Estimates for ideal, clean interfaces

[ML-estimated r2SCAN+rVV10] Pm-3m NbIr3(100) on Imma Zn2SnO4(001) [spinel (100)] (remark: this method failed a lab check: work of separation): ideal work of separation = 2.63 J/m^2